Surrogate-model predictions

1. CaCd2Sb2(01-11) on a KLaTe2(01-12) substrate: ML-estimated r²SCAN+rVV10 work of separation 1.1 J/m²
2. Po(100) on a BAsO4(100) substrate: ML-estimated r²SCAN+rVV10 (remark: this method failed a lab check: work of separation) work of separation 0.4 J/m²
3. HgF2(100) on a tetragonal PbTiO3(210) substrate: ML-estimated r²SCAN+rVV10 work of separation 1.6 J/m²
4. TiRu(100) on a Ta2C(01-11) substrate: ML-estimated r²SCAN+rVV10 work of separation 4.4 J/m²